A fitted model's guesses for possibly hypothetical materials (not calculations):

ML-r2SCAN and HSE06 predicts that CaLu2O4 (Pnma, orthorhombic) has an ε_inf of 3.77. ML-r2SCAN predicts that TaS2 on Si(001), with segregated Ge has an interface energy E_int of 0.61 J m⁻². ML-r2SCAN+rVV10 predicts that amorphous Ge–Sb–Te–Se (46 at.% Ge, 5 at.% Sb, 27 at.% Te and 22 at.% Se) (remark: a learned potential made the glass) has a modulus of elasticity of 29.7 GPa. ML-r2SCAN+rVV10 gives amorphous Hf82Si13Al5 oxide (remark: a learned potential made the glass) a modulus of elasticity of 139 GPa. ML-r2SCAN gives Nb3Au2Sn2 (P2/m, monoclinic) a predicted bandgap energy of 0.00 eV. ML-HSE06 predicts that the (11-1) facet of MgTc2O8 (C2/m, monoclinic) (from the bulk band edges) has an ionisation energy of 9.78 eV. ML-HSE06 gives CaLaSnF9 (P-1, triclinic) a predicted bandgap energy of 7.94 eV. ML-r2SCAN+U+rVV10, with HSE06's ε∞ gives GaHfMo3O8 (P6_3mc, hexagonal) a static εr of 10.7. ML-r2SCAN with HSE06 band edges gives a missing Ca atom in Ba3CaRe2N6 (P-3m1, trigonal) (remark: further charges may be stable) a (0/1−) thermodynamic transition level above the valence band edge of 0.51 eV. ML-HSE06 gives Sr2Pt2CuCdF14 (C2/c, monoclinic) a predicted bandgap energy of 3.28 eV. ML-r2SCAN predicts that HfSiO4 with a Ca3Y overlayer (remark: a learned potential made the glass; this method failed a lab check) has an effective workfunction Φ_eff of 3.64 eV. ML-r2SCAN+rVV10 predicts that amorphous Nb–Si–H (55 at.% Nb, 6 at.% Si and 39 at.% H, mass density 2.274 g cm⁻³) (remark: a learned potential made the glass) has a modulus of elasticity of 167 GPa. ML-r2SCANh gives K2Cu2GeS4 (P2/c, monoclinic) a static εr of 8.9. ML-r2SCAN+rVV10 gives the (100) surface of SbMnTe4 (P2/m) a workfunction of 5.12 eV. ML-r2SCAN+rVV10 predicts that Ca(111)/Li3PO4(010) (remark: this method failed a lab check) has an interface separation energy of 0.50 J m⁻². ML-HSE06 with spin-orbit coupling where it matters, averaged at 300 K, over all directions predicts that AgBe2InS4 (Pmn2_1, orthorhombic) (carriers: holes) has a direction-averaged hole mass from HSE06 of 0.97 m_e.